Estimated by a model fitted to DFT

Q: What does surrogate HSE06 give for a sodium interstitial beside nickel substituting for hafnium in monoclinic HfO2?
A: The equilibrium binding energy at the conduction band's bottom is 1.31 eV.

Task: estimate the ML-DFT-HSE06 result for a complex of vanadium in an interstitial position and a magnesium-for-aluminum substitution in θ-Al2O3.
Answer: binding energy (positive if they attract) (Mg_Al(0) + vanadium_i(+2) → Mg_Al–vanadium_i(+2)) 0.95 eV

Q: What does estimated r2SCAN give for vacancy-mediated In_C (V_C partner), q = -2 in SiC (4H)?
A: The diffusion barrier is 4.27 eV.

Q: What does ML-estimated HSE06 give for the Y_Al substitutional defect next to a single Cd atom replacing Al in wurtzite AlN (remark: shallow levels aren't counted)?
A: The +1/0 charge-state transition energy above the VBM is 0.26 eV.

Q: What does ML-predicted HSE06 give for C at a site normally held by O adjacent to an empty Zr lattice site in monoclinic ZrO2 (remark: shallow levels aren't counted)?
A: The ε(+4/+2) measured down from the conduction band edge is 3.13 eV.